Estimates for ideal, clean interfaces

estimated r²SCAN+rVV10 gives P-3m1 TiTe2(0001)/R-3m LaSb5O12(10-14) (remark: this method failed a lab check: work of separation) an interface separation energy of 0.2 J/m2.